# Neural-network predictions for materials that may not exist

Mg2SeO5 (C2/c) / ML-r2SCAN (remark: without LO-TO splitting) / highest phonon wavenumber at q = 0 (without LO–TO splitting) 816 cm⁻¹
Li$_8$La$_4$YSc$_3$Se$_{16}$ (No. 10) / ML-r2SCAN (remark: without LO-TO splitting) / highest phonon wavenumber at q = 0 (without LO–TO splitting) 327 cm⁻¹
Sr$_4$CrSnV$_2$O$_{12}$ (No. 4) / ML-r²SCAN+U (remark: without LO-TO splitting) / highest phonon wavenumber at q = 0 (without LO–TO splitting) 794 cm⁻¹
CuAs$_2$O$_6$ (No. 12) / ML-r²SCAN+U (remark: without LO-TO splitting) / highest phonon wavenumber at q = 0 (without LO–TO splitting) 754 cm⁻¹
Na3Ga3W2O12 (P21) / ML-r2SCAN (remark: without LO-TO splitting) / highest phonon wavenumber at q = 0 (without LO–TO splitting) 939 cm⁻¹
Mg$_2$V$_2$O$_7$ (No. 15) / ML-r2SCAN (remark: without LO-TO splitting) / highest phonon wavenumber at q = 0 (without LO–TO splitting) 999 cm⁻¹
Pb(N$_3$)Cl (No. 11) / ML-r2SCAN (remark: without LO-TO splitting) / highest phonon wavenumber at q = 0 (without LO–TO splitting) 2109 cm⁻¹
Gd$_4$Ti$_2$H$_6$S$_2$O$_{11}$ (No. 4) / ML-HSE06 (remark: without LO-TO splitting) / highest phonon wavenumber at q = 0 (without LO–TO splitting) 3517 cm⁻¹
CsNa(ClO4)2 (R-3m) / ML-r²SCANh (remark: without LO-TO splitting) / highest phonon wavenumber at q = 0 (without LO–TO splitting) 1188 cm⁻¹
SrCeO$_3$ (No. 161) / ML-r2SCAN (remark: without LO-TO splitting) / highest phonon wavenumber at q = 0 (without LO–TO splitting) 618 cm⁻¹
BaK$_2$S$_2$ (No. 164) / ML-r2SCAN (remark: without LO-TO splitting) / highest phonon wavenumber at q = 0 (without LO–TO splitting) 207 cm⁻¹
K2SrCeO4 (P2/m) / ML-HSE06 (remark: without LO-TO splitting) / highest phonon wavenumber at q = 0 (without LO–TO splitting) 516 cm⁻¹
ZnPdO$_2$ (No. 166) / ML-r²SCAN+U (remark: without LO-TO splitting) / highest phonon wavenumber at q = 0 (without LO–TO splitting) 614 cm⁻¹
Na$_3$YSb$_2$S$_6$ (No. 2) / ML-r2SCAN (remark: without LO-TO splitting) / highest phonon wavenumber at q = 0 (without LO–TO splitting) 317 cm⁻¹
BaPaTaO$_6$ (No. 33) / ML-r2SCAN (remark: without LO-TO splitting) / highest phonon wavenumber at q = 0 (without LO–TO splitting) 852 cm⁻¹
BaCaTa2O7 (Immm) / ML-r2SCAN (remark: without LO-TO splitting) / highest phonon wavenumber at q = 0 (without LO–TO splitting) 879 cm⁻¹
ErAuBr$_6$ (No. 2) / ML-r²SCAN+U+rVV10 (remark: without LO-TO splitting) / highest phonon wavenumber at q = 0 (without LO–TO splitting) 240 cm⁻¹
Cs$_2$SrP$_2$O$_7$ (No. 15) / ML-r2SCAN (remark: without LO-TO splitting) / highest phonon wavenumber at q = 0 (without LO–TO splitting) 1149 cm⁻¹
PrFe$_2$BiO$_6$ (No. 81) / ML-r²SCAN+U (remark: without LO-TO splitting) / highest phonon wavenumber at q = 0 (without LO–TO splitting) 656 cm⁻¹
HfThO$_4$ (No. 51) / ML-PBE0 (remark: without LO-TO splitting) / highest phonon wavenumber at q = 0 (without LO–TO splitting) 717 cm⁻¹
Mg$_2$Sn$_3$O$_8$ (No. 12) / ML-r2SCAN (remark: without LO-TO splitting) / highest phonon wavenumber at q = 0 (without LO–TO splitting) 667 cm⁻¹
BaAgSF (No. 2) / ML-r2SCAN (remark: without LO-TO splitting) / highest phonon wavenumber at q = 0 (without LO–TO splitting) 296 cm⁻¹
CaMgF$_4$ (No. 36) / ML-r²SCAN+rVV10 (remark: without LO-TO splitting) / highest phonon wavenumber at q = 0 (without LO–TO splitting) 551 cm⁻¹
CdHg2Se3 (Cc) / ML-r²SCAN+rVV10 (remark: without LO-TO splitting) / highest phonon wavenumber at q = 0 (without LO–TO splitting) 193 cm⁻¹